Estimates, from a fitted model

For each compound: ML-estimated band gap [electron-volts]; ML-estimated bulk modulus [GPa]; ML-estimated atomic volume [Å³/atom]; ML-estimated static dielectric constant
V2Hg3Cl3O8: 2.58, 41.0, 17.10, 10.5
Zn0.2Cu0.8O: 1.67, 116, 10.82, 10.1
P-1 Sr2Sb2O5: 3.19, 43.0, 18.01, 10.6
Nd0.92Gd0.08ClO: 4.84, 86, 18.40, 13.2
AgInSSe: 1.60, 47.2, 25.6, 9.8
Sr2TaBiO6: 3.02, 125, 14.78, 68
GaAs0.994Hg0.006: 1.35, 73, 22.7, 13.0
K0.94Cs0.06Cl: 8.33, 17.7, 32.0, 4.81
Mg0.6Zn0.4O: 5.32, 160, 9.63, 12.6
CuOSe: 1.63, 54, 15.42, 10.7
Sr4HF7: 9.41, 65, 15.86, 7.2
P3121 Rb3Na4B7O14: 5.60, 40.6, 13.10, 6.2
Cs0.6Li0.4InS2: 3.25, 29.5, 27.9, 8.5
RbHgSbS2.88Se0.12: 2.14, 20.8, 28.1, 17.6
Fddd Na3Ca2GeO6: 4.71, 73, 13.50, 9.2
P212121 K2Sn3HgSe8: 1.89, 18.4, 30.6, 12.4